Machine-learning estimates, not calculations

{"formula": "bixbyite In2O3", "sg": "Ia-3", "case": "complex of an extra, interstitial hydrogen atom and a nickel interstitial", "xc": "ML-predicted HSE06", "remark": "shallow levels aren't counted", "transition level above valence band (+2/+1) [eV]": 1.91}
{"formula": "α-quartz GeO2", "sg": "P3121", "case": "first-neighbour pair formed by the C_Ge substitutional defect and a single S atom replacing O", "xc": "ML-predicted HSE06", "remark": "shallow levels aren't counted", "location of ε(+1/0) above the valence band edge [eV]": 2.02}